Within ML-DFT-r2SCAN, Sr2Cs3SbO6 in No. 12 is found to have an electron effective mass of 0.43 m_e.

Within ML-r²SCAN+rVV10, Cs2NaScAs2 in Ibam is found to have an electron effective mass of 0.93 m_e.

Within ML-r²SCAN+rVV10, Tc2Li3O8F in No. 62 is found to have an electron effective mass of 9.1 m_e.

Within ML-r²SCAN+rVV10, Sr2CaSbN in P4/mmm is found to have an electron effective mass of 0.223 m_e.

Be2Cs2S3 in No. 15 was studied in ML-r²SCAN+rVV10, where its electron effective mass equals 0.83 m_e.

SnNiSrO6 in No. 5 was studied in ML-r²SCAN+U, where its electron effective mass equals 7.2 m_e.

Ni9Mg3Rb8S7O21 in No. 147 was studied in ML-r²SCAN+U, where its electron effective mass equals 13.5 m_e.

K6I5Cl in No. 12 was studied in ML-r²SCAN+rVV10, where its electron effective mass equals 0.36 m_e.

C16H14BrNaN2O in No. 2 was studied in ML-r²SCAN+rVV10, where its electron effective mass equals 6.7 m_e.

Bi3IrO7 in P-1 was studied in ML-DFT-HSE06, where its electron effective mass equals 1.17 m_e.

Sc6Ti2BiSbTe6Rh8 in No. 2 was studied in ML-r²SCAN+rVV10, where its electron effective mass equals 1.44 m_e.

Ge10H10Br2LiN6O2 in No. 2 was studied in ML-r²SCAN+rVV10, where its electron effective mass equals 1.69 m_e.

Within ML-r²SCAN+rVV10, SnNa3K3I8 in No. 166 is found to have an electron effective mass of 0.66 m_e.

Zn3Er4Ba3Br4O10 in No. 122 was studied in ML-DFT-r2SCAN, where its electron effective mass equals 0.46 m_e.

Cd2K2Te2Se in No. 12 was studied in ML-r²SCAN+rVV10, where its electron effective mass equals 0.246 m_e.

MgBa2AsP in No. 121 was studied in ML-DFT-r2SCAN, where its electron effective mass equals 0.42 m_e.

Within ML-r²SCAN+U, AgHCrF6 in Ima2 is found to have an electron effective mass of 10.9 m_e.

NaAg2FeV2O8 in P-3 was studied in ML-r²SCAN+U, where its electron effective mass equals 6.9 m_e.

PdSiSe in No. 29 was studied in ML-DFT-r2SCAN, where its electron effective mass equals 0.229 m_e.

Within ML-r²SCAN+rVV10, C7H14RhF3O3S4Si in P21 is found to have an electron effective mass of 11.2 m_e.

Within ML-DFT-r2SCAN, Zn3(AsO4)2 in C2/c is found to have an electron effective mass of 0.37 m_e.

SmRbFr2Cl6 in No. 225 was studied in ML-r²SCAN+rVV10, where its electron effective mass equals 0.83 m_e.

C10H8Cl2N2OSV in No. 2 was studied in ML-r²SCAN+rVV10, where its electron effective mass equals 11.3 m_e.

CdLiCl3 in No. 12 was studied in ML-r²SCAN+rVV10, where its electron effective mass equals 0.48 m_e.